Estimates from a network trained on simulations for materials that may not exist (not first-principles results)

Within ML-r²SCAN+rVV10, a-Zn0.55Mg0.2Ga0.18Sn0.07O1.16 (remark: a learned potential made the glass) is found to have a Young's modulus of 104 GPa.
amorphous carbon-hydrogen (71 at.% C and 29 at.% H, density 1.895 g/cm³) was studied in ML-r²SCAN+rVV10 (remark: a learned potential made the glass), where its Young's modulus equals 149 GPa.
Within ML-r²SCAN+rVV10, amorphous aluminum hafnium zirconium oxynitride (Hf/(Al+Hf+Zr) = 0.31, Zr/(Al+Hf+Zr) = 0.03, N/(N+O) = 0.11) (remark: a learned potential made the glass) is found to have a Young's modulus of 160 GPa.
Within ML-r²SCAN+rVV10, a-In0.62Si0.3Mg0.08O1.61 (remark: a learned potential made the glass) is found to have a Young's modulus of 96 GPa.
Within ML-r²SCAN+rVV10, amorphous hafnium lanthanum oxynitride (La/(Hf+La) = 0.23, N/(N+O) = 0.5) (remark: a learned potential made the glass) is found to have a Young's modulus of 132 GPa.
a-Al0.63P0.27Y0.1O1.77 was studied in ML-r²SCAN+rVV10 (remark: a learned potential made the glass), where its Young's modulus equals 104 GPa.
Within ML-r2SCAN, amorphous Ta74Zr26 (remark: a learned potential made the glass; the modulus is about 15% above a fully relaxed glass's) is found to have a Young's modulus of 106 GPa.
Co0.73Si0.21Fe0.06 metallic glass was studied in ML-r2SCAN (remark: a learned potential made the glass; the modulus is about 15% above a fully relaxed glass's), where its Young's modulus equals 172 GPa.
a-B0.51Si0.4Ge0.09O1.75 was studied in ML-r²SCAN+rVV10 (remark: a learned potential made the glass), where its Young's modulus equals 37.3 GPa.
Cu0.64Ti0.21Co0.15 metallic glass (density 2.814 g/cm³) was studied in ML-r²SCAN+rVV10 (remark: a learned potential made the glass), where its Young's modulus equals 168 GPa.
amorphous Te53Si47 oxide was studied in ML-r²SCAN+rVV10 (remark: a learned potential made the glass), where its Young's modulus equals 52.4 GPa.
Within ML-r²SCAN+rVV10, amorphous Sb43Ga14Si11S32 (remark: a learned potential made the glass) is found to have a Young's modulus of 33.5 GPa.